A fitted model's guesses.

formula & space group & method & elastic constant C66 [GPa] \\
\hline
NbRhPt6 & P4/mmm & ML-r2SCAN meta-GGA & 117.6 \\
LaZn2SiN & Cmcm & ML-r2SCAN meta-GGA & 52.0 \\
Rb2Zn3S4 & Ibam & ML-r2SCAN meta-GGA & 20.7 \\
YNiB4 & I4/mmm & ML-r2SCAN meta-GGA & 156.9 \\
RhAs2O6 & C2/m & ML-r2SCAN meta-GGA & 122.2 \\
Ga2GeO5 & P21/c & ML-r2SCAN meta-GGA & 85.6 \\
Ba8Ru2Ga & C2/m & ML-r2SCAN meta-GGA & 5.8 \\
Cs3In4Sb4As & Amm2 & ML-r2SCAN+rVV10 and r2SCAN & 14.7 \\
SrIrAl6 & Pmma & ML-r2SCAN meta-GGA & 66.1 \\
SrMgPd2Zn & I-4m2 & ML-r2SCAN meta-GGA & 26.5 \\
Mg4Si5Ge & P4/mmm & ML-r2SCAN meta-GGA & 30.7 \\
Na3MgSb9O26 & Pm & ML-r2SCAN meta-GGA & 71.2 \\
Nb2RhCu & P4/mmm & ML-r2SCAN meta-GGA & 104.9 \\
La2MgIr3Ga4 & P-4m2 & ML-r2SCAN meta-GGA & 18.7 \\
RbLuFe4O7 & P21 & ML-r2SCAN+U & 36.9 \\
La8GeS6 & C2/m & ML-r2SCAN+rVV10 & 39.1 \\
BiIr4S8 & C2/m & ML-r2SCAN meta-GGA & 67.0 \\
P8H7CoIN3 & P-1 & ML-r2SCAN+rVV10 & 10.8 \\
Mn4CuNiPt14Au2 & P-4m2 & ML-r2SCAN meta-GGA & 91.5 \\
VPdPt6 & P4/mmm & ML-r2SCAN meta-GGA & 119.3 \\
CaHfNi4Si4 & P4/mmm & ML-r2SCAN meta-GGA & 52.8 \\
NiPt6 & C2/m & ML-r2SCAN meta-GGA & 89.9 \\
RhISe4 & C2/m & ML-r2SCAN+rVV10 & 11.5 \\
Ra2FeGe2O7 & P-421m & ML-r2SCAN+U & 36.3 \\
Sr2GaSi2RuAu5 & Cmmm & ML-r2SCAN meta-GGA & 25.2 \\
VZnGaAu & Pmmm & ML-r2SCAN meta-GGA & 78.4 \\
K3CoF7 & Cm & ML-r2SCAN meta-GGA & 14.9 \\
GaCrTe3 & Pnma & ML-r2SCAN+rVV10 & 20.5 \\
Ca2(HPO3)F2 & Pnma & ML-r2SCAN+U & 32.9 \\
MnOs2Se2S4 & Pc & ML-r2SCAN+rVV10 & 57.3 \\
Sn2Al3 & Fdd2 & ML-r2SCAN meta-GGA & 19.9 \\
Ca3HfP4 & Cmmm & ML-r2SCAN meta-GGA & 34.2 \\